Surrogate-model predictions

surrogate r²SCAN+rVV10 predicts that As (0001)/BiOF (001) (remark: this method failed a lab check: work of separation) has an ideal work of separation (W_sep) of 0.27 J/m². surrogate r²SCAN+rVV10 gives MnAl (201)/YTaO4 (001) (remark: this method failed a lab check: work of separation) an ideal work of separation (W_sep) of 1.27 J/m². surrogate r²SCAN+rVV10 predicts that the ZrO2-terminated BaZrO3 (001)–Fe (110) interface (remark: this method failed a lab check: a work of adhesion's change between two substrates) has a separation work of 1.64 J/m². surrogate r²SCAN+rVV10 predicts that P63/mcm Zr5Si3(10-10) on Cmcm LaRh(010) has an ideal work of separation (W_sep) of 2.39 J/m². surrogate r²SCAN+rVV10 gives F-43m GaAs(100) on Pm-3m SrTiO3(110) an ideal work of separation (W_sep) of 0.84 J/m². surrogate r²SCAN+rVV10 gives P63/mmc Nb4AlC3(0001) on P63mc GaN(10-10) (remark: this method failed a lab check: work of separation) an ideal work of separation (W_sep) of 3.58 J/m². surrogate r²SCAN+rVV10 gives Pnma Pt3Ge2(001) on P63/mmc NiSb(10-11) an ideal work of separation (W_sep) of 2.04 J/m². surrogate r²SCAN+rVV10 gives Cr3Si (100)/CoSi2 (111) an ideal work of separation (W_sep) of 4.06 J/m².